ML estimates for possibly hypothetical materials:

ML-G0W0 with spin-orbit coupling run on Ta4Ga4Hg3PbO20 (C2/c) finished: predicted band gap = 3.53 eV
ML-DFT-HSE06 run on CrGeAs (No. 14) finished: predicted band gap = 0.00 eV
ML-DFT-HSE06 run on Sr₂LaO₃ (strontium lanthanum oxide) (No. 71) finished: predicted band gap = 0.00 eV
ML-DD-RSH-CAM with spin-orbit coupling run on Mg2CaTe3 (Imm2) finished: predicted band gap = 3.54 eV
ML-DFT-HSE06 run on LaCu₂O₄ (lanthanum copper oxide) (No. 15) finished: predicted band gap = 1.86 eV
ML-DFT-HSE06 run on C₁₈H₁₄Cl₂OTi (No. 2) finished: predicted band gap = 3.15 eV
ML-DFT-HSE06 run on Cs4RbPtBi2 (P-6m2) finished: predicted band gap = 0.00 eV
ML-DFT-HSE06 run on Y₁₅TiCo₆Sb₄ (yttrium titanium cobalt antimonide) (No. 81) finished: predicted band gap = 0.00 eV
ML-DFT-HSE06 run on La₅In₃Ti₃O₁₈ (lanthanum indium titanium oxide) (No. 12) finished: predicted band gap = 4.58 eV
ML-DFT-HSE06 run on YAsSe3 (P31) finished: predicted band gap = 1.67 eV
ML-HSE06+D3 run on Sb₃PS₆ (No. 11) finished: predicted band gap = 0.95 eV
ML-GW (G0W0 from r²SCAN) run on KLiTl4As2Cl12 (Pmma) finished: predicted band gap = 4.45 eV
ML-G0W0 from HSE06 with spin-orbit coupling run on GaTi2Nb3O13 (P2/m) finished: predicted band gap = 4.23 eV
ML-GW (G0W0 from r²SCAN) run on BaAlSnN₃ (barium aluminum tin nitride) (No. 26) finished: predicted band gap = 2.67 eV
ML-G0W0 with spin-orbit coupling run on Li₂ZnSnO₄ (lithium zinc tin oxide) (No. 119) finished: predicted band gap = 4.15 eV
ML-DFT-HSE06 run on NaAg3Sc4S8 (R-3m) finished: predicted band gap = 2.17 eV
ML-GW (G0W0 from r²SCAN) run on CsRb₂Zn₃Cl₉ (cesium rubidium zinc chloride) (No. 36) finished: predicted band gap = 7.04 eV
ML-DFT-HSE06 run on CsTiIO₆ (No. 149) finished: predicted band gap = 3.63 eV
ML-DFT-HSE06 run on GeTeCl₂ (No. 33) finished: predicted band gap = 3.08 eV
ML-DFT-HSE06 run on BiB₂O₄F (No. 145) finished: predicted band gap = 5.96 eV
ML-DFT-HSE06 run on Cs₃CaBiScTe₃ (No. 4) finished: predicted band gap = 1.14 eV
ML-DFT-HSE06 run on SrPb₁₅Ti₁₆O₄₈ (strontium lead titanium oxide) (No. 44) finished: predicted band gap = 3.04 eV
ML-DFT-HSE06 run on Ag₆BeF₈ (silver beryllium fluoride) (No. 148) finished: predicted band gap = 2.29 eV
ML-DFT-HSE06 run on TlUCl₄ (thallium uranium chloride) (No. 15) finished: predicted band gap = 1.57 eV